Surrogate-model predictions

{"compound": "4H-SiC", "space_group": "P63mc", "system": "P_C-S_Si pair", "method": "ML-estimated HSE06", "binding energy of the neutral pair [eV]": 1.12}
{"compound": "bulk 2H-MoS2", "system": "Fe substituting for Mo next to a Na atom occupying a Mo site", "method": "ML-predicted HSE06", "energy gain upon Fe_Mo(0) + Na_Mo(-1) + h⁺ → Fe_Mo–Na_Mo(0) [eV]": 0.37}
{"compound": "diamond-cubic Ge", "system": "oxygen interstitial beside an oxygen atom at an interstitial site", "method": "ML-estimated HSE06", "neutral complex dissociation energy [eV]": 0.6}
{"compound": "HfSiO4", "system": "Bi atom at an interstitial site, q = +5, zircon-type", "method": "surrogate HSE06", "hopping barrier for long-range diffusion [eV]": 1.84}